| crystal | theory | remark | work of separation [J/m2] |
|---|---|---|---|
| Pnma GdGaO3(100) on P-4m2 HgCdTe2(001) [zincblende (100)] | ML-r²SCAN+rVV10 | this method failed a lab check | 0.4 |
| cubic RuS₂(100)/tetragonal TmOI(001) interface | ML-r²SCAN+rVV10 | this method failed a lab check | 0.4 |